Estimated by a model fitted to DFT

Q: What does surrogate r2SCAN+rVV10 give for Pnma BiCuS2(001) on Pbca PdSe2(001)?
A: The W_sep is 0.34 J/m2.

Q: What does surrogate r2SCAN+rVV10 give for P-3m1 Ge2As2Te5(0001) on F-43m BeS(111)A?
A: The W_sep is 0.33 J/m2.